Machine-learning estimates, not calculations

ML-predicted HSE06 predicts that Cr_Si + V_Si complex in charge state 0 in SiC (P63mc) (4H) has a rate-limiting migration barrier of 5.65 eV.

ML-estimated r2SCAN predicts that interstitially diffusing Au carrying total charge -1 in YOF (rhombohedral) has a migration enthalpy of 1.41 eV.

ML-r2SCAN predicts that Ta in interstitial configuration [+4] in θ-Al2O3 has a migration barrier of 1.95 eV.

ML-predicted r2SCAN gives tungsten migration by the interstitial mechanism in Y3Al5O12 (Ia-3d) (garnet, charge +2) a migration energy of 1.41 eV.

surrogate r2SCAN predicts that Si on interstitial sites in the +2 charge state in monoclinic ZrO2 has an activation energy for migration of 2.6 eV.

ML-predicted r2SCAN predicts that interstitial Sb, q = -1 in CaF2 (Fm-3m) (fluorite-type) has a migration enthalpy of 0.7 eV.

surrogate r2SCAN gives migration of interstitial C in SnO2 (P42/mnm) (rutile, charge 0) an activation energy for migration of 1.51 eV.

surrogate HSE06 predicts that Sb on interstitial sites with charge -1 in zircon, ZrSiO4 has a migration barrier of 0.51 eV.